Predictions of a model fitted to DFT for real and hypothetical materials (not first-principles results).

Al5As2 [Pnma], (100) surface
functional: ML-r2SCAN meta-GGA
work function: 4.30 eV

Y₃Rh₂Au intermetallic [P4/mmm], neutral gold-site vacancy, Au-rich limit
functional: ML-r2SCAN meta-GGA
formation energy: 1.49 eV

TlS₂AtO₈ [C2/m]
functional: ML-r2SCAN meta-GGA
hole mass: 4.5 m_e

NbTa₅Mo₄ intermetallic [P4/mmm], Nb_Ta–Ta_Nb double antisite, charge: 0
functional: ML-r2SCAN meta-GGA
energy to exchange two nearby atoms: -0.12 eV

BeGeN₂ [I4̄2d], gallium on the germanium site
functional: ML-r²SCAN with HSE06 band edges
remark: further charges may be stable
transition level above valence band (0/-1): 0.65 eV

ErCaSn intermetallic [I4/mmm]
functional: ML-r2SCAN meta-GGA
phonon-limited resistivity at 300 K: 70 μΩ cm

Na₁₅Tl₅I₁₆Br₄ [C2]
functional: ML-r²SCAN+rVV10
shear modulus: 7.4 GPa

BaTe [Fm-3m], interstitial Li
functional: ML-r²SCAN+rVV10 with HSE06 band edges
remark: further charges may be stable
transition level above valence band (+1/0): 2.28 eV

CoIrAu intermetallic [Cm]
functional: ML-r2SCAN meta-GGA
plasma frequency: 4.97 eV

barium samarium niobium oxide Ba₂SmNbO₆ [Fm3̄m], vacancy-mediated samarium self-diffusion, ion charge: 2, path: the easiest
functional: ML-HSE06 on a learned potential's paths
migration barrier: 2.76 eV

NiTa2O6 [P42/mnm]
functional: ML-r2SCAN meta-GGA
electronic permittivity by r2SCAN: 5.25

Na₂Zr(PO₄)₂ [C2/c], Na_Zr–Zr_Na double antisite, charge: 0
functional: ML-r2SCAN meta-GGA
energy to exchange two nearby atoms: 1.80 eV

amorphous tantalum-selenium-sulfur (14 at.% Ta, 53 at.% Se and 33 at.% S)
functional: ML-r2SCAN meta-GGA
remark: a learned potential made the glass
static dielectric constant: 9.8

Nb₂As₄O₁₁ [P1̄]
functional: ML-r2SCAN meta-GGA
shear modulus: 25.6 GPa

amorphous tungsten-niobium-tellurium (25 at.% W, 21 at.% Nb and 54 at.% Te)
functional: ML-r2SCAN meta-GGA
remark: a learned potential made the glass
static dielectric constant: 19.0

LiYGe₅Te₈ [P1], yttrium-site vacancy, Δμ at the growth limit of lowest defect ΔHf
functional: ML-r²SCAN with HSE06 band edges
remark: further charges may be stable
formation energy with Fermi level in mid gap: 0.55 eV

La₂ReSn intermetallic [Fm3̄m]
functional: ML-r²SCAN+rVV10
predicted band gap: 0.00 eV

europium samarium nitride EuSmN₂ [R3̄m], neutral nitrogen-site vacancy, N-rich limit
functional: ML-r2SCAN meta-GGA
formation energy: 1.48 eV

cubic FeRh(110)/t-ZrO₂(100) stack, fit 2
functional: ML-r²SCAN+rVV10
remark: this method failed a lab check
work of separation: 1.69 J/m²

La₂IrGa intermetallic [P2₁/m], neutral gallium-site vacancy, Ga-rich limit
functional: ML-r²SCAN+rVV10
formation energy: 1.59 eV

Ca2FeSbS5 [Pnma], (011) surface, from the bulk band edges
functional: ML-r²SCAN+rVV10
ionization energy: 5.20 eV

K₂InGaSn₄ intermetallic [Cc]
functional: ML-r2SCAN meta-GGA
remark: without LO-TO splitting
highest zone-center phonon frequency: 221 cm-1

a-Zr₁₉.₈Ti₁₀.₈Pb₄.₂O₆₅.₃
functional: ML-r²SCAN+rVV10
remark: a learned potential made the glass
Young's modulus: 114 GPa

amorphous S61Ta28Mg11 oxide
functional: ML-r2SCAN meta-GGA
remark: a learned potential made the glass
predicted gap with tail states: 3.49 eV

amorphous cobalt-aluminum-selenium (47 at.% Co, 33 at.% Al and 20 at.% Se)
functional: ML-r2SCAN meta-GGA
remark: a learned potential made the glass
density: 5.74 g/cm³

Y₅La₄Ru₄ intermetallic [I4/mmm]
functional: ML-r2SCAN meta-GGA
bulk modulus: 52 GPa

calcium zirconium carbide Ca₆Zr₂C [R3̄m], (0001) facet
functional: ML-RPBE
adsorption energy of H by RPBE: -0.67 eV

film of Si₀.₅Ga₀.₅O₁.₅N₀.₁₇ on 4H-SiC
functional: ML-r²SCAN with hybrid band edges
remark: a learned potential made the glass; this method failed a lab check
electron barrier: 0.56 eV

cubic SrF₂(110)/skutterudite CoSb₃(110) stack
functional: ML-r²SCAN+rVV10
remark: this method failed a lab check
work of separation: 0.47 J/m²

TaTe₄W₄ (110) [I4/mmm]
functional: ML-r2SCAN meta-GGA
work function: 4.19 eV

Li₆Ti₄Ni₃P₆O₂₇ (100) [I4̄], from the bulk band edges
functional: ML-r²SCAN+U
ionization energy: 4.63 eV

CdAlSiAs₃ [P3₁]
functional: ML-r²SCAN and r²SCAN+rVV10
static dielectric constant: 12.4